A fitted model's guesses for materials that may not exist (not first-principles results):

ML-DFT-r2SCAN gives monoclinic indium antimonate (InSbO4) (P2/c) a total (electronic + ionic) dielectric constant of 11.
ML-r²SCAN and r²SCAN+rVV10 predicts that Rb2Ba10As7H3 (P21/c) has a total (electronic + ionic) dielectric constant of 18.
ML-r²SCAN and r²SCAN+rVV10 gives rhombohedral Bi7Te10 (R32) a total (electronic + ionic) dielectric constant of 60.
ML-HSEsol gives monoclinic CdAlSiN3 (Cc) a total (electronic + ionic) dielectric constant of 10.